Estimates from a network trained on simulations (not first-principles results)

| Crystal | Space group | Functional | Electronic permittivity |
|---|---|---|---|
| SrZn15Si8O32 | P1 | ML-HSE06 | 2.9 |
| Cs7Pu2Ag4GeSe11 | Cc | ML-HSE06 | 5.3 |